* Gd2MgS4 (Pnma), at 300 kelvin: ML-r2SCAN+rVV10 percent of lattice heat conduction due to interband phonon tunneling 5.0
* ScBeCo (Imma): ML-DFT-r2SCAN elastic modulus c13 82 GPa
* CaP2O6 (P21/c): ML-r2SCAN shifted to the HSE06 gap optical absorption coefficient for vertical transitions at a wavelength of 589 nm 0.0 per μm
* Na11Cr6H28Br (P-1): ML-r2SCAN + SOC valence-band spin-splitting constant 0.0000 eV Å
* BiAgGe2S6 (R-3m): ML-r2SCAN shifted to the HSE06 gap direct absorption onset at α = 10 μm⁻¹ 2.55 eV
* Sr4RhGa (C2/c): ML-DFT-r2SCAN minimum plasma frequency 1.48 eV
* GaMnLi2O6 (C2): ML-r2SCAN shifted to the HSE06 gap refractive index in the long-wavelength limit 2.64
* LaBiO6Te (P-1): ML-DFT-r2SCAN integrated intensity of the strongest infrared absorption band 957 km/mol